Approximate values: calculated results with some random noise added.

Approximate HSE predicts the (−2/−3) charge transition level above the VBM for In on Ga's site next to a vacancy of Ga in beta-Ga2O3 (C2/m) (remark: In_Ga–v_Ga(-3) may not be converged; In_Ga–v_Ga can rearrange into a lower defect) to be 2.13 eV.
If you need the metastable (+3/+2) charge transition level above the VBM for substitutional carbon on the nitrogen site paired with substitutional aluminum on the gallium site (C_N–Al_Ga) in wurtzite GaN (P63mc), approximate HSE gives 0.67 eV.
The E_seg (relative to bulk Si0.75Ge0.25) that approximate r²SCAN assigns to Ga substituting for Ge or Si at the Si/Si0.75Ge0.25(001) interface (0.83×10¹⁴/cm²) (remark: the alloy is an ordered stand-in) is about 0.02 eV.
The approximate r²SCAN functional places the E_m (3D, upper bound) for Zr_i migration in HfSiO4 (I41/amd, zircon-type, 4+ charge state) at about 1.99 eV.
